Surrogate-model predictions

We ran surrogate r²SCAN+rVV10 on α-BiNbO4(010) with a cubic gallium arsenide (110) overlayer and found that its work of separation is 0.4 J/m².
When R-3c Ni3C(11-23) on Pm-3m YMg(110) is calculated with surrogate r²SCAN+rVV10, the work of separation is 3.56 J/m².
When brownmillerite-type dicalcium aluminate (010) with an antiperovskite Sr3BiN(110) overlayer is calculated with surrogate r²SCAN+rVV10, the work of separation is 1.25 J/m².
We ran surrogate r²SCAN+rVV10 on tetragonal gold(I) iodide (001) with a bcc cesium(100) overlayer (remark: this method failed a lab check: work of separation) and found that its work of separation is 0.66 J/m².
When rock-salt PaAs(100) with an orthorhombic hafnium disilicide (010) overlayer is calculated with surrogate r²SCAN+rVV10, the work of separation is 2.16 J/m².
When I4/m Nb5Te4(100) on I4/mcm Ba3SiO5(112) is calculated with surrogate r²SCAN+rVV10 (remark: this method failed a lab check: work of separation), the work of separation is 0.33 J/m².
We ran surrogate r²SCAN+rVV10 on the tungsten dioxide (100) (tugarinovite type)/AgMg(110) interface (remark: this method has passed no lab check, and failed one on pairs that react) and found that its work of separation is 1.63 J/m².
When tetragonal barium titanate (110) with a cubic cadmium sulfide (100) overlayer is calculated with surrogate r²SCAN+rVV10, the work of separation is 0.75 J/m².
We ran surrogate r²SCAN+rVV10 on tetragonal zinc gallium telluride (100) with a D022 NbGa3(112) overlayer (remark: this method failed a lab check: work of separation) and found that its work of separation is 0.79 J/m².
We ran surrogate r²SCAN+rVV10 on I4/mmm Pt2Si(112) on P4/nmm SnO(001) (remark: this method failed a lab check: work of separation) and found that its work of separation is 1.32 J/m².
When Pbcn Mo2C(010) on P6/mmm YbSi2(11-21) is calculated with surrogate r²SCAN+rVV10, the work of separation is 3.48 J/m².
When hexagonal aluminum diboride (0001) with a rock-salt indium monotelluride (111) overlayer is calculated with surrogate r²SCAN+rVV10, the work of separation is 1.19 J/m².
We ran surrogate r²SCAN+rVV10 on tetragonal magnesium silicon arsenide (001) with a cubic aluminum arsenide (110) overlayer and found that its work of separation is 1.18 J/m².
When the tantalum hemicarbide (0001) (anti-CdI2 type)/aluminum(111) interface is calculated with surrogate r²SCAN+rVV10 (remark: this method has passed no lab check, and failed one on pairs that react), the work of separation is 4.05 J/m².
We ran surrogate r²SCAN+rVV10 on Pm-3m LuMg(100) on I4/mcm Ir3Si(001) and found that its work of separation is 5.12 J/m².
We ran surrogate r²SCAN+rVV10 on the molybdenum disilicide (101) (molybdenum disilicide type)/copper(001) interface (remark: this method has passed no lab check, and failed one on pairs that react) and found that its work of separation is 3.31 J/m².
We ran surrogate r²SCAN+rVV10 on the nickel germanide (111) (MnP type)/chromium(110) interface (remark: this method has passed no lab check, and failed one on pairs that react) and found that its work of separation is 3.7 J/m².
We ran surrogate r²SCAN+rVV10 on Ce(111) on TaN(110) (rock salt structure) (remark: this method has passed no lab check, and failed one on pairs that react) and found that its work of separation is 3.88 J/m².
When monoclinic Pt5Se4(001) with a hexagonal beryllium(10-11) overlayer is calculated with surrogate r²SCAN+rVV10, the work of separation is 1.83 J/m².
We ran surrogate r²SCAN+rVV10 on Na(110) on YTaO4(−111) (M′-fergusonite structure) (remark: this method failed a lab check: a work of adhesion's change between two substrates) and found that its work of separation is 0.57 J/m².
When orthorhombic Ti3B4(001) with a tetragonal dimolybdenum boride (101) overlayer is calculated with surrogate r²SCAN+rVV10, the work of separation is 4 J/m².
We ran surrogate r²SCAN+rVV10 on cuprite cuprous oxide (111) with a hexagonal niobium gallium carbide (0001) overlayer (remark: this method failed a lab check: work of separation) and found that its work of separation is 4.1 J/m².
We ran surrogate r²SCAN+rVV10 on the Ca-terminated calcium titanate (010) (orthorhombic perovskite type)/molybdenum(110) interface (remark: this method failed a lab check: a work of adhesion's change between two substrates) and found that its work of separation is 1.36 J/m².
When I4/mmm In(001) on Pcca BiGaO3(100) is calculated with surrogate r²SCAN+rVV10 (remark: this method failed a lab check: work of separation), the work of separation is 0.74 J/m².
We ran surrogate r²SCAN+rVV10 on bcc niobium(110) with a monoclinic Nb6C5(11-1) overlayer and found that its work of separation is 4.4 J/m².
We ran surrogate r²SCAN+rVV10 on orthorhombic ScAlN2(010) [wurtzite (10-10)] with a cubic beryllium sulfide (110) overlayer and found that its work of separation is 2.85 J/m².
When Pm-3m LuMg(111) on P63/mmc CaIn2P2(0001) is calculated with surrogate r²SCAN+rVV10 (remark: this method failed a lab check: work of separation), the work of separation is 2.7 J/m².
We ran surrogate r²SCAN+rVV10 on hexagonal technetium(10-10) with a tetragonal Ta4N5(100) overlayer and found that its work of separation is 3.52 J/m².
When P3121 Se(10-10) on Fm-3m K2O(111) is calculated with surrogate r²SCAN+rVV10, the work of separation is 0.41 J/m².
When Fddd TiGe2(001) on Fm-3m PbS(100) is calculated with surrogate r²SCAN+rVV10 (remark: this method failed a lab check: work of separation), the work of separation is 1.06 J/m².
We ran surrogate r²SCAN+rVV10 on Pm-3m LaPb3(111) on P63/mmc Er(0001) and found that its work of separation is 2.11 J/m².
When I4/mcm Nb5Si3(110) on I-42d CuInTe2(110) is calculated with surrogate r²SCAN+rVV10 (remark: this method failed a lab check: work of separation), the work of separation is 2.41 J/m².